None of the values below was calculated or measured; each is a machine-learned estimate of what the named method would yield. Some random noise has been added.

With ML-predicted HSE06 hybrid DFT, the binding energy (positive if they attract) (between neutral defects) for an antimony substitutional on oxygen neighboring a bromine substitutional on oxygen in θ-Al2O3 is about 1.2 eV.
Applied to a nearest-neighbor Au_{Ti}–Pd_{Ti} pair in rutile titanium dioxide, ML-predicted HSE06 hybrid DFT gives the binding energy for neutral pair from neutral constituents (> 0 is attractive) as 0.70 eV.
ML-predicted r2SCAN meta-GGA predicts the energy of segregation (dopant at the optimal interface site minus dopant in the semiconductor) for a single Ag interstitial where tungsten digermanide meets silicon (110) (remark: an idealized interface) to be about -1.9 eV.
Going by ML-predicted HSE06 hybrid DFT, the binding energy (positive if they attract) (between neutral defects) for Ti at an interstitial site adjacent to C at an interstitial site in 2H-molybdenum disulphide (P63/mmc) should be 1.9 eV.
The ML-predicted HSE06 hybrid DFT association energy for neutral defects (positive means attraction) for the Cu_i-Y_Si associate in zincblende SiGe (ordered alloy structure) is 2.4 eV.
Density functional theory with ML-predicted r2SCAN meta-GGA puts the relaxed adhesion energy (work per area to split the interface, minimized over which surface keeps the impurity) for chromium (110) on Pb-ended lead titanate (100) with a sheet density of 6.1e14 N atoms per cm² between them (remark: not checked against measurements) at 0.51 J m-2.
If ML-predicted HSE06 hybrid DFT is used for Cu on a lattice site paired with a Cl interstitial in diamond cubic Si, the resulting binding energy of the complex (positive if bound) for neutral pair from neutral constituents is 1.5 eV.
If ML-predicted r2SCAN+rVV10 is used for a film of palladium (001) on yttrium orthosilicate (-111) with Cr at 2.6 atoms per nm² at the interface (remark: this method failed a lab check: a work of adhesion's change between two substrates), the resulting relaxed separation work is 1.4 J m-2.
Here the defect-pair binding energy (all species neutral, positive for attraction) for the nearest-neighbour configuration of the Te-on-S substitution and B substituting for Mo in single-layer molybdenum disulfide is given by ML-predicted HSE06 hybrid DFT as 0.61 eV.
Q: What is the ML-predicted HSE06 hybrid DFT association energy (neutral defects, energy released on pairing) for the S-Ta pair ($\mathrm{S_{Ge}}$–$\mathrm{Ta_{Si}}$) in zincblende SiGe (atomically ordered alloy)? A: about 1.7 eV.
The ML-predicted r2SCAN meta-GGA interfacial segregation energy for interstitial W placed at the cobalt monosilicide-on-SiGe (110) interface (remark: an idealized interface) is -2.9 eV.
In the case of the chromium (110)/lead tungstate (101) junction incorporating 1.0e15 C atoms per square centimetre (remark: this method failed a lab check: a work of adhesion's change between two substrates), the work of adhesion (energy per area to part the interface into relaxed surfaces, leaving the impurity where the energy is lower) from ML-predicted r2SCAN+rVV10 is 0.5 J m-2.
Method: ML-predicted HSE06 hybrid DFT; property: pair binding energy (positive if bound) for neutral pair from neutral constituents; structure: Al replacing Ga adjacent to Li replacing Ga in beta-gallium(III) oxide (C2/m, no. 12); value: about 0.02 eV.
For an extra C atom between lattice sites at the interface of Y2In on silicon (111) (remark: an idealized interface), the segregation energy (minimum dopant energy over interface sites minus its energy within the semiconductor) expected from ML-predicted r2SCAN meta-GGA is -3.63 eV.
The value we adopt for the ML-predicted HSE06 hybrid DFT binding energy (positive if they attract) (between neutral defects) of the Nb_Ge–Cd_Ge pair in zinc-blende Si0.5Ge0.5 (F-43m, chemically ordered alloy) is 1.5 eV.
We consider an overlayer of aluminum (111) on MgB-ended magnesium diboride (10-14) with 0.62 ML of N at the buried interface (remark: this method has passed no lab check, and failed one on pairs that react), for which the ML-predicted r2SCAN+rVV10 relaxed adhesion energy (work per area to split the interface, minimized over which surface keeps the impurity) is 2.4 J m-2.
The ML-predicted HSE06 hybrid DFT binding energy (positive if they attract) (between neutral defects) for interstitial Au next to interstitial Au in zinc-blende SiGe (F-43m, an ordered alloy) is 1.22 eV.
With ML-predicted r2SCAN meta-GGA, the relaxed film-substrate work of separation for silver (111) on Ta-ended tungsten carbide-structured tantalum nitride (10-11) with Zr at an areal density of 14.2 nm^-2 between them (remark: not checked against measurements) is 2.20 J m-2.
